Values estimated by a neural network for materials that may not exist

α-Ga2O3 (0001) contacted by ScNiSi / ML-r2SCAN / interface energy -3.04 J/m2
InGaP2 (110) contacted by Mo2B / ML-r2SCAN / interface energy 1.34 J/m2
Ga2AsP (110) contacted by In / ML-r2SCAN / interface energy 0.41 J/m2
SiGe (001) contacted by SrSi / ML-r2SCAN / interface energy 0.31 J/m2
4H-SiC (000-1) contacted by PtGa2 / ML-r2SCAN / interface energy 1.59 J/m2
Cd2SeTe (110) contacted by RuGa / ML-r2SCAN / interface energy 0.84 J/m2
TaGe2 on Ge(111) / ML-r2SCAN / interface energy 1.32 J/m2
GaAs (110) contacted by ErSb / ML-r2SCAN / interface energy 0.32 J/m2
InP (001) contacted by ScNi2 / ML-r2SCAN / interface energy -0.32 J/m2
AlP (001) contacted by ScAg4 / ML-r2SCAN / interface energy 0.53 J/m2
OsB2 on diamond(110) / ML-r2SCAN / interface energy 4.30 J/m2
YGe on CdSe(10-10) / ML-r2SCAN / interface energy -1.17 J/m2